{"formula": "AsPtSm", "sg": "P6₃/mmc, hexagonal", "xc": "ML-r²SCAN", "modulus of rigidity (G) [GPa]": 49}
{"formula": "LaMg2In2", "sg": "P4/nmm", "xc": "ML-r²SCAN", "modulus of rigidity (G) [GPa]": 30.3}